| Crystal | Symmetry | System | Functional | Remark | Result |
|---|---|---|---|---|---|
| Ag3BiSe4 | C2/m, #12 | (42-1) facet | ML-r²SCAN | - | work function 5.06 eV |
| InGaAs (In content 68.75%)/InAsSb (Sb content 25%) heterojunction grown on GaSb(110) | - | - | ML-HSE06 + spin-orbit coupling | this method failed a lab check | hole barrier from the first layer into the second -0.22 eV |
| Na4Ag2BiSe | Amm2, #38 | neutral vacant Bi site (Va_Bi), in the bismuth-rich limit | ML-r²SCAN | - | formation energy 1.87 eV |
| WIr2 | Immm, #71 | (015) facet | ML-r²SCAN | - | surface energy 3.14 J/m² |
| Sm2Ti2C3 | C2/m, #12 | (101) facet | ML-r²SCAN | - | work function 3.00 eV |
| PbF2 | Fm-3m | interstitial H | an ML model of the study of a defect (r2SCAN+rVV10, against HSE06's band edges) | further charges may be stable | defect's formation energy in mid-gap, under the growth that favours it 1.37 eV |
| InGaAs (In content 43.75%)/AlAsP (P content 12.5%) heterojunction grown on In0.125Al0.875As(001) | - | - | ML-HSE06 + spin-orbit coupling | this method failed a lab check | hole barrier from the first layer into the second 0.68 eV |
| MgIrPdZn | I-4m2, #119 | - | ML-r²SCAN | - | estimated band gap 0.00 eV |
| barium hexafluorophosphate (Ba(PF6)2) | P1, #1 | - | ML-r2SCAN+rVV10 | - | hole mass 22.1 m_e |
| cubic Co2FeAl(100) on monoclinic TaSe3(10-1) | - | - | ML-r2SCAN+rVV10 | this method failed a lab check | work of separation 1.85 J/m² |
| Ti2ScC2 | C2/m, #12 | - | ML-GGA-PBEsol | - | shear modulus 110 GPa |
| ordered MgSe0.8Te0.2 | Immm, #71 | (103) facet | ML-r2SCAN+rVV10 | - | surface energy 0.48 J/m² |